Machine-learning estimates, not calculations

{"formula": "2H-WSe2", "case": "nearest-neighbor Mo_W–Ag_W pair", "xc": "ML-HSE06 hybrid DFT", "remark": "shallow levels aren't counted", "trap level E_t − E_v (-/2-) [eV]": 0.92}
{"formula": "4H-SiC", "sg": "P63mc", "case": "interstitial F next to interstitial N", "xc": "surrogate HSE06 hybrid DFT", "remark": "shallow levels aren't counted", "trap level E_t − E_v (+/0) [eV]": 0.92}
{"formula": "c-Si", "case": "nearest-neighbor Fe_i–F_i pair", "xc": "ML-estimated HSE06 hybrid DFT", "remark": "shallow levels aren't counted", "trap level E_t − E_v (2+/+) [eV]": 0.1}
{"formula": "ZrHfO4", "sg": "Pc", "case": "nearest-neighbor V_Zr–Lu_Zr pair, an ordered alloy", "xc": "surrogate HSE06 hybrid DFT", "remark": "shallow levels aren't counted", "trap level E_t − E_v (-/2-) [eV]": 1.79}